# Estimates from a network trained on simulations for known or invented materials

When Ni2HgCa in Fdd2, orthorhombic is calculated with ML-r2SCAN, quasi-harmonic to first order, the mean linear thermal expansion at 300 K by r2SCAN is 16.2 10⁻⁶/K.
When ReP2 in P6_3/mmc, hexagonal is calculated with ML-r2SCAN, quasi-harmonic to first order, the mean linear thermal expansion at 300 K by r2SCAN is 5.0 10⁻⁶/K.
We ran ML-r2SCAN on Ba2MgTe3 in C2/c, monoclinic and found that its mean linear thermal expansion at 300 K is 18.1 ppm/K.
When SmY3O6 in Ia-3, cubic is calculated with ML-r2SCAN, the mean linear thermal expansion at 300 K is 6.7 ppm/K.
When SnCO3 in Pnma, orthorhombic is calculated with ML-r2SCAN, quasi-harmonic to first order, the mean linear thermal expansion at 300 K by r2SCAN is 21.1 10⁻⁶/K.
We ran ML-r2SCAN, quasi-harmonic to first order on SiP4Pb3SO18 in P4/n, tetragonal and found that its mean linear thermal expansion at 300 K by r2SCAN is 9.3 10⁻⁶/K.
When FeCu3 in Pm-3m, cubic is calculated with ML-r2SCAN, quasi-harmonic to first order, the mean linear thermal expansion at 300 K by r2SCAN is 14.1 10⁻⁶/K.
When CeO2 in Pa-3, cubic is calculated with ML-r2SCAN, the mean linear thermal expansion at 300 K is 9.3 ppm/K.
When TaReNiB2 in Imm2, orthorhombic is calculated with ML-r2SCAN, quasi-harmonic to first order, the mean linear thermal expansion at 300 K by r2SCAN is 5.7 10⁻⁶/K.
We ran ML-r2SCAN, quasi-harmonic to first order on KSrFeP3 in P-43m, cubic and found that its mean linear thermal expansion at 300 K by r2SCAN is 16.6 10⁻⁶/K.
We ran ML-r2SCAN, quasi-harmonic to first order on ordered ScAl0.125In0.875ZnS4 in I-4, tetragonal and found that its mean linear thermal expansion at 300 K by r2SCAN is 5.9 10⁻⁶/K.
When EuRh2P2 in I4/mmm is calculated with ML-r2SCAN, quasi-harmonic to first order, the mean linear thermal expansion at 300 K by r2SCAN is 11.8 10⁻⁶/K.